Estimated by a model fitted to DFT

[ML-r²SCAN+rVV10] film of cubic Ti3AlN(111) on hexagonal silicon nitride (10-10) (remark: this method failed a lab check: work of separation): ideal work of separation = 3.5 J m-2